A fitted model's guesses for materials that may not exist.

When tetragonal BaIr2BeFe (#107) is calculated with ML-DFT (r2SCAN), the minimum unscreened plasma energy over polarizations is 1.16 eV.
We ran ML-DFT (r2SCAN) on orthorhombic LaMgAuSn2 (#44) and found that its minimum unscreened plasma energy over polarizations is 2.86 eV.